Approximate values: calculated results with some random noise added.

We report the approximate HSE06 hybrid DFT metastable E_c − ε(2+/3+) for C on N's site next to Sc on Al's site in wurtzite AlN (P63mc) as 5.09 eV.
Question: For substitutional Bi on the Ge site at the GaAs/Ge(001) interface (at a coverage of 0.78 × 10¹⁴ atoms cm⁻²), what is the segregation energy from bulk Ge in approximate r2SCAN meta-GGA? Answer: 0.01 eV.
We report the approximate HSE06 hybrid DFT pairing energy for (Al_La-N_O)²⁺ formed from Al_La⁰ + N_O²⁺ (energy cost of separating the pair) for a nearest-neighbor N_O–Al_La pair in hexagonal La2O3 (P-3m1) (remark: the host may rearrange around N_O(+2)) as about 1.0 eV.
The short answer is that the approximate r2SCAN meta-GGA metastable ε(7+/8+) − E_v for a nearest-neighbor N_O–F_O pair in anatase TiO2 (remark: F_O–N_O(+8) may not be converged) is about 0.4 eV.
Using approximate PBE0, we find that the pairing energy for (C_O-Mg_Al)³⁻ formed from C_O²⁻ + Mg_Al⁻ (energy cost of separating the pair) for a nearest-neighbor Mg_Al–C_O pair in alpha-Al2O3 (R-3c) (remark: C_O–Mg_Al(-3) has rearranged away from the named sites) is about -0.60 eV.
In this work, the hole barrier from HfS2 into ZrSSe for 1L-ZrSSe/1L-HfS2 (remark: this method failed a lab check: barrier for holes) at the approximate r²SCAN+rVV10 with HSE06 band edges level is about -0.65 eV.
For a nearest-neighbor Hf_Y–Ca_Y pair in cubic Y2O3, approximate HSE06 hybrid DFT gives the pairing energy for neutral pair from neutral constituents (energy cost of separating the pair) as 4.8 eV.
The approximate r²SCAN+rVV10 with HSE06 band edges result for the n-SBH of the rock-salt TbTe (100)/hexagonal GdInO3 (10-10) contact (remark: this method failed a lab check: a barrier's change between two metals on one substrate; 4f levels left out) is 0.05 eV.
The entry for a nearest-neighbor N_i–C_Si pair in Si records the approximate r2SCAN meta-GGA pairing energy for (C_Si-N_i)⁰ formed from C_Si⁰ + N_i⁰ (energy cost of separating the pair) as 0.56 eV.
Estimated hole barrier from NaInS2 into CaSnO3 for R-3m NaInS2(10-14) on R-3 CaSnO3(10-14) (approximate r²SCAN+rVV10 with HSE06 band edges): 1.43 eV.
